Estimates, from a fitted model

# ML-estimated thermal conductivity [W/(m K)]; ML-estimated Debye temperature [K]; ML-estimated shear modulus [GPa]
Ca0.3024Ba0.7056Mg0.984Fe0.005Mn0.003C2O6 | 2.88 443 37.3
Ca8 K6 O11 | 3.73 453 35.3
B3 Co6 Er1 O26 Re4 | 2.33 362 38.5
Al2 Ca5 N6 | 3.63 534 55
Ag1 O8 W2 Y1 (#15) | 1.99 313 39.9
As3 B1 Ge1 Zn1 | 9.4 379 52
F8 Gd1 Li2 Lu1 (#88) | 3.70 360 34.7
Fe2 S3 (#206) | 5.1 388 41.9
Bi5 Se5 Si1 | 0.59 164 19.2
K1 O8 S2 Sm1 | 1.93 360 26.3
Al0.21Ga0.79As | 12.7 347 45.2
Mn2 Pr1 Sb2 | 2.56 229 27.6
I3 Na2 Rb1 | 0.93 137 7.0
Ca1 Nd1 O4 Yb1 | 2.76 410 64
Ag3NdS3.88Se0.12 | 0.55 208 19.7
Cu3NbS3.7Se0.3 | 3.19 289 25.8